compound  symmetry  method  result
HoMoO4F  P4  ML-r2SCAN  hole mass 3.9 m₀
Rb2LiRhI6  C2/m  ML-r2SCAN+U+rVV10  hole mass 1.61 m₀
C8H12FN3O3S  P6_3mc  ML-r2SCAN+rVV10  hole mass 9.7 m₀
Ba13Ca6Mg2Si6As22  Pmmm  ML-r2SCAN+rVV10  hole mass 0.93 m₀
Na4Ge9O20  C2  ML-r2SCAN  hole mass 10.3 m₀
In2MoO5  Cmcm  ML-r2SCAN+U  hole mass 3.05 m₀
ordered MgTe0.25Se0.75  Pm  ML-r2SCAN+rVV10  hole mass 1.05 m₀
K7Ni8Pt2F50  P-1  ML-r2SCAN+U  hole mass 19.5 m₀
SiO(SO3)  Pnma  ML-r2SCAN+rVV10, averaged at 300 K  mean hole effective mass m_h* 3.6 m₀
GdY(PO4)2  I-4m2  ML-r2SCAN  hole mass 3.6 m₀
ZrMoO5  P1  ML-r2SCAN  hole mass 3.3 m₀
Na3WO3F3  R3  ML-r2SCAN  hole mass 17.3 m₀